compound  functional  remark  result
LaAlO3–Ba0.5Sr0.5Hf0.25Sn0.75O3 heterointerface (substrate: KTa0.25Nb0.75O3(001))  an ML model of a dielectric-dependent hybrid+SOC  this method failed a lab check  VBM of LaAlO3 relative to Ba0.5Sr0.5Hf0.25Sn0.75O3 0.70 eV
BaTiO3–BaxSr1−xHfO3 (x = 0.5) heterointerface (substrate: PbZr0.75Ti0.25O3(001))  an ML model of a dielectric-dependent hybrid+SOC  this method failed a lab check  VBM of BaTiO3 relative to Ba0.5Sr0.5HfO3 0.85 eV
BiAlO3–La0.5Y0.5Al0.75Ga0.25O3 heterointerface (substrate: NdGaO3(001))  an ML model of a dielectric-dependent hybrid+SOC  this method failed a lab check  VBM of BiAlO3 relative to La0.5Y0.5Al0.75Ga0.25O3 0.95 eV
BiScO3–LaAlxSc1−xO3 (x = 0.5) heterointerface (substrate: LaScO3(001))  an ML model of a dielectric-dependent hybrid+SOC  this method failed a lab check  VBM of BiScO3 relative to LaAl0.5Sc0.5O3 0.83 eV
CaSnO3–PbHfxTi1−xO3 (x = 0.25) heterointerface (substrate: YSc0.25In0.75O3(001))  an ML model of a dielectric-dependent hybrid+SOC  this method failed a lab check  VBM of CaSnO3 relative to PbHf0.25Ti0.75O3 -1.79 eV
NaNbO3–NaTaO3 heterointerface (substrate: BiAlO3(001))  an ML model of a dielectric-dependent hybrid+SOC  this method failed a lab check  VBM of NaNbO3 relative to NaTaO3 0.26 eV
β-AlxIn1−xGaO3 (x = 0.75)–β-Al1.25In0.25Ga0.5O3 heterointerface (substrate: β-Al0.5Ga1.5O3(001))  an ML model of a dielectric-dependent hybrid+SOC  this method failed a lab check  VBM of β-Al0.75In0.25GaO3 relative to β-Al1.25In0.25Ga0.5O3 0.19 eV
BaHfxTi1−xO3 (x = 0.75)–LaxBi1−xInO3 (x = 0.5) heterointerface (substrate: AgNbO3(001))  an ML model of a dielectric-dependent hybrid+SOC  this method failed a lab check  VBM of BaHf0.75Ti0.25O3 relative to La0.5Bi0.5InO3 -1.06 eV
AgNb0.5Sb0.5O3/NaSbO3 on SrGeO3(001)  an ML model of a dielectric-dependent hybrid+SOC  this method failed a lab check  VBM of AgNb0.5Sb0.5O3 relative to NaSbO3 1.63 eV
β-(InxGa1−x)2O3 (x = 0.125)–β-AlxIn1−xGaO3 (x = 0.5) heterointerface (substrate: β-In0.25Ga1.75O3(−201))  an ML model of a dielectric-dependent hybrid+SOC  this method failed a lab check  VBM of β-In0.25Ga1.75O3 relative to β-Al0.5In0.5GaO3 -0.24 eV
SrSnxGe1−xO3 (x = 0.75)–NaxAg1−xNbO3 (x = 0.5) heterointerface (substrate: SrZr0.25Ti0.75O3(001))  an ML model of a dielectric-dependent hybrid+SOC  this method failed a lab check  VBM of SrSn0.75Ge0.25O3 relative to Na0.5Ag0.5NbO3 -1.15 eV
BiLuO3–PbHfO3 heterointerface (substrate: BaTi0.5Ge0.5O3(001))  an ML model of a dielectric-dependent hybrid+SOC  this method failed a lab check  VBM of BiLuO3 relative to PbHfO3 0.39 eV
β-(InxGa1−x)2O3 (x = 0.25)–β-(AlxGa1−x)2O3 (x = 0.25) heterointerface (substrate: β-Al0.5Ga1.5O3(001))  an ML model of a dielectric-dependent hybrid+SOC  this method failed a lab check  VBM of β-In0.5Ga1.5O3 relative to β-Al0.5Ga1.5O3 0.16 eV
β-Al0.75In0.5Ga0.75O3–β-Al1.5In0.25Ga0.25O3 heterointerface (substrate: β-Al0.75Ga1.25O3(010))  an ML model of a dielectric-dependent hybrid+SOC  this method failed a lab check  VBM of β-Al0.75In0.5Ga0.75O3 relative to β-Al1.5In0.25Ga0.25O3 0.29 eV
β-(InxGa1−x)2O3 (x = 0.125)–β-Al0.75In0.5Ga0.75O3 heterointerface (substrate: β-Al0.5Ga1.5O3(010))  an ML model of a dielectric-dependent hybrid+SOC  this method failed a lab check  VBM of β-In0.25Ga1.75O3 relative to β-Al0.75In0.5Ga0.75O3 -0.09 eV
KTaO3–BaHfxSn1−xO3 (x = 0.25) heterointerface (substrate: NaTaO3(001))  an ML model of a dielectric-dependent hybrid+SOC  this method failed a lab check  VBM of KTaO3 relative to BaHf0.25Sn0.75O3 0.13 eV
SrSnO3–KxNa1−xSbO3 (x = 0.5) heterointerface (substrate: LaSc0.5Lu0.5O3(001))  an ML model of a dielectric-dependent hybrid+SOC  this method failed a lab check  VBM of SrSnO3 relative to K0.5Na0.5SbO3 -0.24 eV
PbSnO3–AgSbO3 heterointerface (substrate: YInO3(001))  an ML model of a dielectric-dependent hybrid+SOC  this method failed a lab check  VBM of PbSnO3 relative to AgSbO3 -0.15 eV
β-Al0.25In0.5Ga1.25O3/β-AlIn0.25Ga0.75O3 on β-In0.25Ga1.75O3(010)  an ML model of a dielectric-dependent hybrid+SOC  this method failed a lab check  VBM of β-Al0.25In0.5Ga1.25O3 relative to β-AlIn0.25Ga0.75O3 0.18 eV
BiAlxSc1−xO3 (x = 0.75)–KTaO3 heterointerface (substrate: BiAlO3(001))  an ML model of a dielectric-dependent hybrid+SOC  this method failed a lab check  VBM of BiAl0.75Sc0.25O3 relative to KTaO3 1.13 eV
β-AlxIn1−xGaO3 (x = 0.5)–β-AlInxGa1−xO3 (x = 0.5) heterointerface (substrate: β-Al0.25In0.25Ga1.5O3(001))  an ML model of a dielectric-dependent hybrid+SOC  this method failed a lab check  VBM of β-Al0.5In0.5GaO3 relative to β-AlIn0.5Ga0.5O3 0.21 eV
NaNbO3–YGaO3 heterointerface (substrate: LaGaO3(001))  an ML model of a dielectric-dependent hybrid+SOC  this method failed a lab check  VBM of NaNbO3 relative to YGaO3 0.05 eV
β-Ga2O3/β-Al1.5Ga0.5O3 on β-Ga2O3(010)  an ML model of a dielectric-dependent hybrid+SOC  this method failed a lab check  VBM of β-Ga2O3 relative to β-Al1.5Ga0.5O3 0.13 eV
Ba0.5Sr0.5Sn0.5Ti0.5O3/AgSbO3 on LaAl0.25In0.75O3(001)  an ML model of a dielectric-dependent hybrid+SOC  this method failed a lab check  VBM of Ba0.5Sr0.5Sn0.5Ti0.5O3 relative to AgSbO3 -0.82 eV
β-(InxGa1−x)2O3 (x = 0.25)–β-(AlxGa1−x)2O3 (x = 0.75) heterointerface (substrate: β-Al0.75In0.25GaO3(−201))  an ML model of a dielectric-dependent hybrid+SOC  this method failed a lab check  VBM of β-In0.5Ga1.5O3 relative to β-Al1.5Ga0.5O3 0.69 eV
Sr0.5Ca0.5Hf0.25Sn0.75O3–LaScO3 heterointerface (substrate: LaScO3(001))  an ML model of a dielectric-dependent hybrid+SOC  this method failed a lab check  VBM of Sr0.5Ca0.5Hf0.25Sn0.75O3 relative to LaScO3 -0.68 eV
SrHfO3–LaAlxSc1−xO3 (x = 0.25) heterointerface (substrate: KTaO3(001))  an ML model of a dielectric-dependent hybrid+SOC  this method failed a lab check  VBM of SrHfO3 relative to LaAl0.25Sc0.75O3 -0.57 eV
KTaO3–LaScO3 heterointerface (substrate: NaNbO3(001))  an ML model of a dielectric-dependent hybrid+SOC  this method failed a lab check  VBM of KTaO3 relative to LaScO3 -0.35 eV
Ba0.5Sr0.5ZrO3/La0.5Bi0.5Sc0.5In0.5O3 on Ba0.5Pb0.5Zr0.5Sn0.5O3(001)  an ML model of a dielectric-dependent hybrid+SOC  this method failed a lab check  VBM of Ba0.5Sr0.5ZrO3 relative to La0.5Bi0.5Sc0.5In0.5O3 -1.03 eV
KTa0.75Nb0.25O3/KNbO3 on Ba0.5Pb0.5TiO3(001)  an ML model of a dielectric-dependent hybrid+SOC  this method failed a lab check  VBM of KTa0.75Nb0.25O3 relative to KNbO3 -0.15 eV
β-Al0.25In0.25Ga1.5O3/β-Al1.5In0.25Ga0.25O3 on β-AlGaO3(001)  an ML model of a dielectric-dependent hybrid+SOC  this method failed a lab check  VBM of β-Al0.25In0.25Ga1.5O3 relative to β-Al1.5In0.25Ga0.25O3 0.32 eV
K0.5Na0.5NbO3/SrHf0.25Sn0.75O3 on K0.5Ag0.5TaO3(001)  an ML model of a dielectric-dependent hybrid+SOC  this method failed a lab check  VBM of K0.5Na0.5NbO3 relative to SrHf0.25Sn0.75O3 0.69 eV